Machine-learning estimates, not calculations

Formula & Method & Remark & Ideal work of separation [J/m2] \\
\hline
TiAl(001) [P4/mmm] on a PtSi(101) [Pnma] substrate & ML-predicted r²SCAN+rVV10 & - & 4.3 \\
P6/mmm TiB2(10-12) on Fm-3m NbN(100) & ML-predicted r²SCAN+rVV10 & - & 3.89 \\
Pm-3m Cu3Au(110) on P42/mnm MgF2(110) & ML-predicted r²SCAN+rVV10 & this method failed a lab check: work of separation & 0.58 \\
MgAg(100) [Pm-3m] on a RbPrSe2(10-11) [R-3m] substrate & ML-predicted r²SCAN+rVV10 & this method failed a lab check: work of separation & 0.51 \\
HfSi(110) [Pnma] on a K3OI(110) [Pm-3m] substrate & ML-predicted r²SCAN+rVV10 & this method failed a lab check: work of separation & 1.65 \\
GaAs(111)B [F-43m] on a Cs2Se3(110) [Cmc21] substrate & ML-predicted r²SCAN+rVV10 & - & 0.72 \\
W(110) [Im-3m] on a ThN(100) [Fm-3m] substrate & ML-predicted r²SCAN+rVV10 & - & 2.71 \\
ZrN(100) [Fm-3m] on a MnS(100) [Fm-3m] substrate & ML-predicted r²SCAN+rVV10 & this method failed a lab check: work of separation & 1.38 \\